Predictions of a model fitted to DFT (not simulated directly).

formula, symmetry, theory, predicted bandgap [eV]
Rb4Sn2Ge2Sb2AsP, P3m1, ML-hybrid DFT (HSE06), 0.86